Surrogate-model predictions

YCu5(10-10) [P6/mmm]/SrO(100) [Fm-3m] by ML-predicted r²SCAN+rVV10 (remark: this method failed a lab check: work of separation) => work of separation 1.02 J/m²
Pna21 MgSiN2(010) on Pnma LaGaO3(110) by ML-predicted r²SCAN+rVV10 => work of separation 1.81 J/m²
Ti2AlC(0001) [P63/mmc]/SrF2(111) [Fm-3m] by ML-predicted r²SCAN+rVV10 (remark: this method failed a lab check: work of separation) => work of separation 0.9 J/m²
AlNbO4(001) [C2/m]/CuGaS2(101) [I-42d] by ML-predicted r²SCAN+rVV10 => work of separation 0.37 J/m²
P63/mmc AlTi4N3(0001) on P63/mmc CuS(0001) by ML-predicted r²SCAN+rVV10 => work of separation 5.26 J/m²
PdAs2(100) [Pa-3]/Ba3TiS5(001) [I4/mcm] by ML-predicted r²SCAN+rVV10 (remark: this method failed a lab check: work of separation) => work of separation 1.01 J/m²
CoAl(110)–WO3(010) interface by ML-predicted r²SCAN+rVV10 (remark: this method failed a lab check: a work of adhesion's change between two substrates) => work of separation 1.03 J/m²
P63mc GaN(10-10) on 4H SiC(0001)A by ML-predicted r²SCAN+rVV10 => work of separation 3.83 J/m²
Ta(110) [Im-3m]/BaTiF6(11-20) [R-3m] by ML-predicted r²SCAN+rVV10 (remark: this method failed a lab check: work of separation) => work of separation 0.86 J/m²
NbB2(0001) [P6/mmm]/Pd3Sn(111) [Pm-3m] by ML-predicted r²SCAN+rVV10 => work of separation 4.17 J/m²
NbTe2(20-1) [C2/m]/Pt6Si5(001) [P21/m] by ML-predicted r²SCAN+rVV10 => work of separation 1.42 J/m²
YPt3(111) [Pm-3m]/LaCd(111) [Pm-3m] by ML-predicted r²SCAN+rVV10 => work of separation 3.5 J/m²